# Surrogate-model predictions (not calculations)

When the S–Se antisite pair in Zn4SeS3 [No. 215] (charge: 0) is calculated with ML-DFT (r2SCAN), the energy to exchange two nearby atoms is -0.06 eV. We ran ML-DFT (r2SCAN) on P and Ga on each other's sites in Ga5P3Te2S [Pmm2] (charge: 0) and found that its energy to exchange two nearby atoms is 2.42 eV. When H and O on each other's sites in C12H22N10O8 [P-1] (charge: 0) is calculated with ML-r²SCAN+rVV10, the energy to exchange two nearby atoms is 1.58 eV. When Fe and Si on each other's sites in Be3Fe4Si3O12Se [P2] (charge: 0) is calculated with ML-r²SCAN+U, the energy to exchange two nearby atoms is 2.38 eV. When the Co–Sr antisite pair in Sr15Co [No. 187] (charge: 0) is calculated with ML-DFT (r2SCAN), the energy to exchange two nearby atoms is 2.33 eV. We ran ML-r²SCAN+rVV10 on Ce and Nd on each other's sites in K4NdCe3Te8 [R-3m] (charge: 0) and found that its energy to exchange two nearby atoms is -0.08 eV. We ran ML-DFT (r2SCAN) on the Gd–Ba antisite pair in GdBCO [No. 47] (charge: 0) and found that its energy to exchange two nearby atoms is 1.12 eV. When the Rh–Cu antisite pair in CuRhAl2 [No. 123] (charge: 0) is calculated with ML-DFT (r2SCAN), the energy to exchange two nearby atoms is 0.49 eV.